Estimated by a model fitted to DFT

BAs in F-43m, Ba_B with a neighbouring V_B with charge +2, zinc-blende by ML-predicted r2SCAN -> energy barrier for diffusion (excluding formation) 3.72 eV
InGaAs2 in P-4m2, interstitial W atom, q = +4, ordered zinc-blende by ML-predicted r2SCAN -> migration barrier 1.37 eV
LiTaO3 in R3c, S migration by the interstitial mechanism, rhombohedral, charge -2 by surrogate r2SCAN -> migration barrier 1.14 eV
SiO2 in P3221, +3 state of Sc(i), α-quartz by ML-r2SCAN -> energy barrier for diffusion (excluding formation) 0.46 eV
bixbyite Y<sub>2</sub>O<sub>3</sub> in Ia-3, No. 206, interstitial vanadium diffusion, q = +5 by ML-r²SCAN -> migration barrier 1.85 eV
ZnTe in F-43m, migration of interstitial silicon, zinc-blende, charge 0 by ML-estimated r2SCAN -> hopping barrier for long-range diffusion 0.54 eV
C, interstitial Ag in charge state +1, diamond-cubic by surrogate HSE06 -> migration barrier 0.78 eV
SnO in P4/nmm, nitrogen migration by the interstitial mechanism, tetragonal, charge +1 by ML-estimated r2SCAN -> rate-limiting migration barrier 1.14 eV